Output of a DFT surrogate for real and hypothetical materials.

Mo3Ga/InGaAs2(001) interface
functional: ML-r²SCAN
energy per unit interface area: 1.33 J/m²

tetragonal Pt5ZrMg4 (P4/mmm), (101) surface plane
functional: ML-PBEsol
surface energy γ: 1.67 J/m²